{"formula": "amorphous As24Sb9Te67 (at.%)", "xc": "ML-r²SCAN+D3", "remark": "a learned potential made the glass", "estimated Eg (without band tails) [eV]": 0.92}